Surrogate-model predictions

HfO2 (Pca21), Ti_Hf substitution paired with a Li interstitial | estimated HSE06 | binding energy (positive if they attract) (Ti_Hf(+1) + Li_i(+1) → Ti_Hf–Li_i(+2)): 0.33 eV